Learned estimates of DFT results for materials that may not exist (not calculations):

With ML-r²SCAN+rVV10, we obtain for In4SnTe4 [I-4, tetragonal] a hole mass of 0.64 m_e.

Calculations on CaClS2Sb [C2/m, monoclinic] with ML-r²SCAN+rVV10 yield a hole mass of 1.63 m_e.

Calculations on In2LuMgS6 [C2/c, monoclinic] with ML-HSE06 with spin-orbit coupling where it matters, averaged at 300 K, over all directions yield a mean hole mass in HSE06 of 2.17 mₑ.

With ML-r²SCAN, we obtain for BeGa2O8Si2 [I4_1/acd, tetragonal] a hole mass of 4.4 m_e.

With ML-r²SCAN, we obtain for Rb4Ta2S11 [Pca21] a hole mass of 9.7 m_e.

Calculations on Cl2H10N4PbSb12 [P-1, triclinic] with ML-r²SCAN+rVV10 yield a hole mass of 0.88 m_e.

Calculations on AgAsNa2O4 [Pmn2_1, orthorhombic] with an ML model of a calculation of effective masses (r²SCAN on HSE06's structure, without spin-orbit coupling) yield a mean hole mass of 4.7 mₑ.

With ML-r²SCAN, we obtain for SrVHSO6 [P21/c] a hole mass of 12.0 m_e.

Calculations on CuKSe3Ti [P-1, triclinic] with ML-r²SCAN yield a hole mass of 0.73 m_e.

With ML-r²SCAN, we obtain for Cs2Tl3ErO6 [C2/m] a hole mass of 1.41 m_e.

Calculations on Tl2As3WO12 [P-1] with ML-r²SCAN yield a hole mass of 9.6 m_e.

With ML-r²SCAN+rVV10, we obtain for C24H12B2N4S4 [P-1, triclinic] a hole mass of 3.3 m_e.

With ML-r²SCAN, we obtain for La2CuSbS5 [Ima2] a hole mass of 2.17 m_e.

Calculations on Ge11H6O4 [P-1, triclinic] with ML-r²SCAN+rVV10 yield a hole mass of 0.71 m_e.

With ML-r²SCAN+rVV10, without spin-orbit coupling, averaged at 300 K, over all directions, we obtain for Rb2Se3Te [P-3, trigonal] a mean hole mass of 2.93 mₑ.

Calculations on Ca9Ge3O2 [P-3m1, trigonal] with ML-r²SCAN yield a hole mass of 0.40 m_e.

With ML-r²SCAN+rVV10, we obtain for C7H6ClFN2S [P-1, triclinic] a hole mass of 7.4 m_e.

Calculations on Mn3S2Se [Cc, monoclinic] with ML-r²SCAN, averaged at 300 K, over all directions yield a mean hole mass of 2.53 mₑ.

With ML-r²SCAN+rVV10, we obtain for NSe2 [P2_1, monoclinic] a hole mass of 1.16 m_e.

With ML-r²SCAN+rVV10, we obtain for Ag2BiF19Sb2Xe2 [Cm, monoclinic] a hole mass of 8.5 m_e.

With ML-r²SCAN+rVV10, we obtain for Al2Br8Cd [C2/m, monoclinic] a hole mass of 3.4 m_e.

With ML-r²SCAN+rVV10, we obtain for K4Rb2Hg6Pt3Cl24 [C2/m] a hole mass of 7.6 m_e.

With ML-r²SCAN, we obtain for F7LaSi [P2_1, monoclinic] a hole mass of 14.7 m_e.

With ML-r²SCAN+rVV10, we obtain for AgAlAt4 [P2_1, monoclinic] a hole mass of 1.29 m_e.

With ML-r²SCAN, we obtain for CuLiS [R-3m, rhombohedral] a hole mass of 0.89 m_e.

With ML-r²SCAN+rVV10, we obtain for As8Ba [C2, monoclinic] a hole mass of 0.64 m_e.

With ML-HSE06 with spin-orbit coupling where it matters, averaged at 300 K, over all directions, we obtain for Se5Sr6Te [C2/m, monoclinic] a mean hole mass in HSE06 of 0.72 mₑ.

With ML-r²SCAN, we obtain for MgNb2O8Zr [P2, monoclinic] a hole mass of 3.8 m_e.

Calculations on C6H12CuN6O10 [P-1, triclinic] with ML-r²SCAN+rVV10 yield a hole mass of 23.5 m_e.

With ML-r²SCAN+rVV10, we obtain for CaCl7RhSTl2 [P4_2/mnm, tetragonal] a hole mass of 3.06 m_e.

With ML-r²SCAN+rVV10, we obtain for Pb5Se4Sr5Te6 [P4/mmm, tetragonal] a hole mass of 0.216 m_e.

With ML-r²SCAN+U+rVV10, we obtain for Br3KSn [P6_3/mmc, hexagonal] a hole mass of 0.82 m_e.